Estimates for ideal, clean interfaces

| formula | functional | remark | work of separation [J/m²] |
|---|---|---|---|
| cubic NaBr(100) on orthorhombic BiInO₃(010) | ML-estimated r²SCAN+rVV10 | - | 0.46 |
| body-centered cubic Nb(100) on orthorhombic Ba₂ZnSb₂(010) | ML-estimated r²SCAN+rVV10 | this method failed a lab check: work of separation | 1.24 |
| Pt(111) on HfGeO4(001) (scheelite structure) | ML-estimated r²SCAN+rVV10 | this method failed a lab check: a work of adhesion's change between two substrates | 1.06 |
| rhombohedral MoS₂(0001) on high-temperature BaSiO₃(001) | ML-estimated r²SCAN+rVV10 | - | 0.34 |
| R-3m Pt2Te3(0001) on P21/c SrBiO3(011) | ML-estimated r²SCAN+rVV10 | this method failed a lab check: work of separation | 0.31 |
| orthorhombic Mo₂C(101) on t-ZrO₂(101) | ML-estimated r²SCAN+rVV10 | this method failed a lab check: work of separation | 1.93 |
| body-centered cubic Nb(110) on cubic RuSe₂(100) | ML-estimated r²SCAN+rVV10 | this method failed a lab check: work of separation | 3.15 |
| I4/mmm Y2BiO2(001) on Fm-3m Al(111) | ML-estimated r²SCAN+rVV10 | - | 2.13 |
| body-centered cubic Mo(100) on rhombohedral KLaTe₂(112̄0) | ML-estimated r²SCAN+rVV10 | this method failed a lab check: work of separation | 1.45 |
| I4/mmm TaNi2(112) on Fd-3m TiW(110) [bcc (110)] | ML-estimated r²SCAN+rVV10 | - | 4.81 |
| cubic Co₂MnGa(110) on anti-ThCr2Si2-type La₂BiO₂(101) | ML-estimated r²SCAN+rVV10 | - | 1.78 |
| orthorhombic PtGe(001) on face-centered cubic Pd(111) | ML-estimated r²SCAN+rVV10 | - | 3.2 |
| L12-ordered CuAu₃(100) on body-centered cubic Nb(111) | ML-estimated r²SCAN+rVV10 | - | 3.99 |
| hexagonal MoC(112̄0) on cubic BaMoO₃(100) | ML-estimated r²SCAN+rVV10 | - | 2.9 |
| B2 SmRh(100) on rhombohedral KHoS₂(0001) | ML-estimated r²SCAN+rVV10 | this method failed a lab check: work of separation | 0.82 |
| I-42d CuGaS2(101) on I-42d ZnGeP2(101) | ML-estimated r²SCAN+rVV10 | - | 0.98 |
| hexagonal Zr₅Si₃(101̄0) on cubic MgAg(110) | ML-estimated r²SCAN+rVV10 | - | 2.65 |
| tetragonal TiAl₃(101) on orthorhombic Sr₂Si(100) | ML-estimated r²SCAN+rVV10 | this method failed a lab check: work of separation | 1.46 |
| hexagonal Ru(0001) on monoclinic SrBi₂O₄(100) | ML-estimated r²SCAN+rVV10 | this method failed a lab check: work of separation | 1.08 |
| Pm-3m LaB6(111) on P63/mmc Zr(10-11) | ML-estimated r²SCAN+rVV10 | - | 3.18 |
| Fd-3m YRh2(110) on P21/c Bi2O3(010) | ML-estimated r²SCAN+rVV10 | this method failed a lab check: work of separation | 1.94 |
| orthorhombic HfTe₅(010) on tetragonal CoPt(001) | ML-estimated r²SCAN+rVV10 | - | 1.61 |
| β-Mn-type Mo₃Al₂C(100) on face-centered cubic Au(110) | ML-estimated r²SCAN+rVV10 | - | 3.11 |
| Fm-3m ScSb(100) on R-3m GaGeTe(0001) | ML-estimated r²SCAN+rVV10 | this method failed a lab check: work of separation | 0.23 |
| orthorhombic NiSi(111) on hexagonal HfB₂(112̄0) | ML-estimated r²SCAN+rVV10 | - | 4.16 |
| α-Al(110) on trigonal TiSe₂(0001) | ML-estimated r²SCAN+rVV10 | - | 0.87 |
| rhombohedral Pt₂Te₃(0001) on cubic BAs(111)A | ML-estimated r²SCAN+rVV10 | this method failed a lab check: work of separation | 0.4 |
| Ru(0001) coating on CaTiO₃(100) | ML-estimated r²SCAN+rVV10 | this method failed a lab check: a work of adhesion's change between two substrates | 1.2 |
| cubic CuI(110) on half-Heusler YPtSb(110) | ML-estimated r²SCAN+rVV10 | - | 0.86 |
| P63mc CdS(10-10) on Fm-3m CaO(100) | ML-estimated r²SCAN+rVV10 | - | 0.68 |
| cubic V₃Sb(110) on monoclinic TiS₃(001) | ML-estimated r²SCAN+rVV10 | this method failed a lab check: work of separation | 4.86 |
| P21/m TaSe3(001) on Pm-3m CoGa(110) | ML-estimated r²SCAN+rVV10 | - | 1.13 |